## baddeleyite-type HfO$_{2}$(001) with an Al$_{3}$Sc(111) overlayer
ML-r2SCAN+rVV10 with HSE06 band edges results
φ$_{Bn}$: 1.34 eV

## amorphous SiO$_{2}$/HfO$_{2}$ gate stack with 50% Hg–50% La oxide dipole layer
ML-r²SCAN results
remark: a learned potential made the glass; this method failed a lab check; the HfO2 is largely crystalline
threshold-voltage change (ΔV$_{TH}$): -0.765 V

## Ca2Pd6Hf (Cm)
ML-r²SCAN results
ρ(300 K): 15.2 micro-ohm cm

## amorphous Ge25Te41Se34
ML-r2SCAN+rVV10 results
remark: a learned potential made the glass
formation energy per atom (E$_{form}$): -0.05 eV per atom